Machine-learning estimates, not calculations

{"compound": "YGe₃(010) [Cmcm]/Nb₂GaC(0001) [P6₃/mmc] interface", "method": "ML-estimated r2SCAN+rVV10", "work of separation [J/m²]": 4.6}
{"compound": "Pd(110) [Fm-3m]/InBi(001) [P4/nmm] interface", "method": "ML-estimated r2SCAN+rVV10", "work of separation [J/m²]": 2.8}
{"compound": "NbP(001) [I4₁md]/NbAs₂(20-1) [C2/m] interface", "method": "ML-estimated r2SCAN+rVV10", "work of separation [J/m²]": 3.6}
{"compound": "Mo(110) [Im-3m]/ZnS(0001)A [P6₃mc] interface", "method": "ML-estimated r2SCAN+rVV10", "remark": "this method failed a lab check: work of separation", "work of separation [J/m²]": 1.9}
{"compound": "Immm Nb3B4(001) on Pm-3m ScPt(110)", "method": "ML-estimated r2SCAN+rVV10", "work of separation [J/m²]": 3.5}
{"compound": "CrB₄(001) [Pnnm]/Ge₄As₂Te₇(0001) [R-3m] interface", "method": "ML-estimated r2SCAN+rVV10", "remark": "this method failed a lab check: work of separation", "work of separation [J/m²]": 1.2}
{"compound": "Al₂O₃(100) [C2/m]/SnSe(100) [Pnma] interface", "method": "ML-estimated r2SCAN+rVV10", "work of separation [J/m²]": 0.3}
{"compound": "Ta₃S₂(010) [Aem2]/GeO₂(10-10) [P3₁21] interface", "method": "ML-estimated r2SCAN+rVV10", "remark": "this method failed a lab check: work of separation", "work of separation [J/m²]": 0.8}
{"compound": "NbAs(001) [I4₁md]/GdTaO₄(11-1) [P2/c] interface", "method": "ML-estimated r2SCAN+rVV10", "remark": "this method failed a lab check: work of separation", "work of separation [J/m²]": 2.2}
{"compound": "R-3m RbNdS2(0001) on C2221 Y3TaO7(110)", "method": "ML-estimated r2SCAN+rVV10", "work of separation [J/m²]": 0.3}
{"compound": "TaS₂(0001) [P6₃/mmc]/Ag₂GeS₃(010) [Cmc2₁] interface", "method": "ML-estimated r2SCAN+rVV10", "remark": "this method failed a lab check: work of separation", "work of separation [J/m²]": 0.3}
{"compound": "V(110) [Im-3m]/Ge(110) [Fd-3m] interface", "method": "ML-estimated r2SCAN+rVV10", "remark": "this method failed a lab check: work of separation", "work of separation [J/m²]": 3.5}
{"compound": "Im-3m Fe(100) on R-3m PdCoO2(01-15)", "method": "ML-estimated r2SCAN+rVV10", "work of separation [J/m²]": 3.1}
{"compound": "Cr(110) [Im-3m]/Ru(10-11) [P6₃/mmc] interface", "method": "ML-estimated r2SCAN+rVV10", "work of separation [J/m²]": 5.4}
{"compound": "Na(110) on Sn-ended CaSnO3(010) (orthorhombic perovskite structure)", "method": "ML-estimated r2SCAN+rVV10", "remark": "this method failed a lab check: a work of adhesion's change between two substrates", "work of separation [J/m²]": 1.8}
{"compound": "TiW(110) [Fd-3m] [bcc (110)]/FeAl₆(100) [Cmcm] interface", "method": "ML-estimated r2SCAN+rVV10", "work of separation [J/m²]": 3.8}
{"compound": "Mo₃Al₂C(100) [P4₁32]/Ag₂SiS₃(001) [P2₁/c] interface", "method": "ML-estimated r2SCAN+rVV10", "remark": "this method failed a lab check: work of separation", "work of separation [J/m²]": 1.9}
{"compound": "TmAu(110) [Pm-3m]/HfO₂(100) [Pca2₁] interface", "method": "ML-estimated r2SCAN+rVV10", "remark": "this method failed a lab check: work of separation", "work of separation [J/m²]": 1.8}
{"compound": "RuGe(110) [P2₁3]/Li₂AgSb(110) [F-43m] interface", "method": "ML-estimated r2SCAN+rVV10", "work of separation [J/m²]": 1.6}
{"compound": "Sb(0001) deposited on PbWO₄(101)", "method": "ML-estimated r2SCAN+rVV10", "remark": "this method failed a lab check: a work of adhesion's change between two substrates", "work of separation [J/m²]": 0.2}
{"compound": "Pm-3m SrTl(100) on Pnma BiCuS2(001)", "method": "ML-estimated r2SCAN+rVV10", "remark": "this method failed a lab check: work of separation", "work of separation [J/m²]": 2.3}
{"compound": "NbSe₂(0001) [P6₃/mmc]/Pt₂Si₃(0001) [P6₃/mmc] interface", "method": "ML-estimated r2SCAN+rVV10", "work of separation [J/m²]": 1.3}
{"compound": "Cu₂O(111) [Pn-3m]/La₂O₃(0001) [P-3m1] interface", "method": "ML-estimated r2SCAN+rVV10", "work of separation [J/m²]": 1.4}
{"compound": "Ga(010) deposited on MoO₂(010)", "method": "ML-estimated r2SCAN+rVV10", "remark": "this method has passed no lab check, and failed one on pairs that react", "work of separation [J/m²]": 1.4}
{"compound": "Nb₄N₅(100) [I4/m]/Zr(10-10) [P6₃/mmc] interface", "method": "ML-estimated r2SCAN+rVV10", "work of separation [J/m²]": 3.8}
{"compound": "Sn(100) on CaMoO4(001) (scheelite structure)", "method": "ML-estimated r2SCAN+rVV10", "remark": "this method failed a lab check: a work of adhesion's change between two substrates", "work of separation [J/m²]": 0.3}
{"compound": "I4/mcm Ta5Ge3(110) on P41212 SiO2(100)", "method": "ML-estimated r2SCAN+rVV10", "remark": "this method failed a lab check: work of separation", "work of separation [J/m²]": 2.9}
{"compound": "Ba₂PCl(01-12) [R-3m]/AlP(111)B [F-43m] interface", "method": "ML-estimated r2SCAN+rVV10", "work of separation [J/m²]": 0.5}
{"compound": "MnAl(001) [P4/mmm]/NaLuS₂(0001) [R-3m] interface", "method": "ML-estimated r2SCAN+rVV10", "remark": "this method failed a lab check: work of separation", "work of separation [J/m²]": 0.4}
{"compound": "Fm-3m Ag(110) on Fm-3m CaS(100)", "method": "ML-estimated r2SCAN+rVV10", "remark": "this method failed a lab check: work of separation", "work of separation [J/m²]": 1}
{"compound": "ZrMo₂(110) [Fd-3m]/Pb(111) [Fm-3m] interface", "method": "ML-estimated r2SCAN+rVV10", "work of separation [J/m²]": 2.5}
{"compound": "La₂BiO₂(103) [I4/mmm]/Fe(110) [Im-3m] interface", "method": "ML-estimated r2SCAN+rVV10", "work of separation [J/m²]": 1.8}